Approximate values from a learned model (not calculations)

We ran ML-r²SCAN+rVV10 on Pt(001) in contact with MoSi<sub>2</sub>(001) (molybdenum disilicide structure) (remark: this method failed a lab check) and found that its work of separation is 5.15 J/m².
When monolayer BiOCl in contact with TaC(100) is calculated with ML-r²SCAN+rVV10 with HSE06 band edges (remark: this method failed a lab check), the electron barrier is -0.49 eV.
We ran ML-DFT-r2SCAN on AgGeAsS [R3m] and found that its static dielectric constant is 13.9.
When O migration by the interstitial mechanism in CaBi2O6 [P-31m] (path: the easiest) is calculated with ML-HSE06 on a learned potential's paths, the migration barrier is 1.53 eV.
We ran ML-r²SCAN+U on Li4Ni3Ti3Sb2O16 [P1] and found that its shear modulus is 71 GPa.
We ran ML-r²SCAN+U on a learned potential's paths on oxygen vacancy diffusion in orthorhombic LaMgO<sub>3</sub> [Pnma, no. 62] (path: the easiest) and found that its migration barrier is 0.73 eV.
When monoclinic YScSn<sub>2</sub>O<sub>7</sub> [C2, no. 5] is calculated with ML-DFT-r2SCAN, the hole mass is 2.83 m_e.
We ran ML-r²SCAN with HSE06 band edges on LaSi on GaN(0001) (remark: this method failed a lab check) and found that its electron barrier is 0.42 eV.